Estimates, from a fitted model

For each compound: ML-estimated thermal conductivity κ [W/(cm K)]; ML-estimated melting point T_m [K]; ML-estimated rigidity [GPa]; ML-estimated volume per atom [Å³ per atom]
P2O2(S2O5)(SO3)2 | 0.036 370 8.6 15.3
SbAl3O6 | 0.047 1500 50.1 12.2
GaSnAgS4 | 0.009 1100 18.3 23
YCr2AsP2 | 0.032 1700 75 16.2
Ho2Si2S7 (Fd-3m, No. 227) | 0.012 1400 29.7 22
K2TiBr6 | 0.0061 810 7.2 31
HfS0.445C0.055N0.35 | 0.16 2700 105 15.0
Cu5Te3Zn4Se18 | 0.011 830 18.1 24